Calculated results with some random noise added

{"formula": "corundum (Al2O3)", "case": "complex formed by a substitutional C impurity at the Al site and an Al vacancy", "xc": "approximate DFT-HSE06", "remark": "C_Al–v_Al(-3) may not be converged", "(-3/-2) thermodynamic transition level below the conduction band edge [eV]": 1.85}